According to ML-r2SCAN with HSE06 band edges, a tin-on-yttrium substitution (SnY) in yttrium trifluoride (YF₃) (P6₃/m) (Δμ at the growth limit of lowest defect ΔHf) (remark: further charges may be stable) has a midgap formation energy of 0.9 eV.
According to ML-r2SCAN+rVV10, NaYb₂Zn₄Bi₆ (P4/mmm) has a shear elastic modulus of 19 GPa.
According to ML-r2SCAN with HSE06's shift, amorphous Hf₀.₅₇Si₀.₄₃O₂ (remark: a learned potential made the glass; this method failed a lab check) has a predicted band gap energy by the Tauc method of 5.9 eV.
According to ML-r2SCAN+D3, amorphous Ge26Al10Se64 (remark: a learned potential made the glass) has a formation energy of -0.3 eV/atom.
According to ML-DFT (r2SCAN), YGa₂ on InP(100) has an energy per unit interface area of -0.2 J m-2.
At the ML-r2SCAN+rVV10 with HSE06 band edges level, the SrMg(110) (Pm3̄m)/CuAlTe₂(103) (I4̄2d) contact, fit 4 (remark: this method failed a lab check) shows an Ec − EF at the interface of 1.0 eV.
At the ML-hybrid DFT (HSE06) level, the (111̄) face of LaCuSeS (P2₁/c) (from the bulk band edges) shows a valence band maximum below the vacuum level of 5.2 eV.
According to an ML model of a dielectric-dependent hybrid with spin–orbit coupling, the β-In₀.₅Al₀.₅GaO₃/β-AlGaO₃ interface, strained to β-Al₂O₃ (001) (remark: this method failed a lab check) has a VBO (β-Al₀.₅In₀.₅GaO₃ − β-AlGaO₃) of 0.5 eV.
At the ML-DFT (r2SCAN) level, As and Si on each other's sites in LiGeSi3As4 (C2/m) (charge: 0) shows a close anti-site pair energy of 1.1 eV.
According to ML-r2SCAN+U+rVV10, a neutral chlorine vacancy (VCl) in Rb₃Ti₂Cl₉ (Cmc2₁) (in the chlorine-rich limit) has a formation energy of 3.4 eV.
At the ML-DFT (r2SCAN) level, Hf₄ZrC₄ (P2₁) shows a ρ(300 K) of 25 μΩ-cm.
According to ML-DFT (r2SCAN), the (112) face of K₃Ba₂Ca₂Bi₃F₂₀ (Cmm2) has a valence band maximum below the vacuum level of 6.8 eV.
According to ML-r2SCAN+rVV10 with HSE06 band edges, Pm-3m LaZn(110) on Fd-3m ZnAl2S4(110) (remark: this method failed a lab check) has an Ec − EF at the interface of 0.6 eV.
At the ML-DFT (r2SCAN) level, the (001) surface of PrMoO4Br (P-1) (from the bulk band edges) (remark: 4f levels left out) shows a valence band maximum below the vacuum level of 7.7 eV.
According to ML-HSE06 with spin–orbit coupling, AlAs0.3125P0.6875/In0.125Al0.8125Ga0.0625P on GaAs(001) (remark: this method failed a lab check) has a CBO (In₀.₁₂₅Al₀.₈₁₂₅Ga₀.₀₆₂₅P − AlAs₀.₃₁₂₅P₀.₆₈₇₅) of 0.0 eV.
At the ML-r2SCAN+rVV10 level, a film of NiSi(111) (Pnma) on Cu(110) (Fm3̄m), fit 3 (remark: this method failed a lab check) shows an interfacial work of separation of 3.5 J m-2.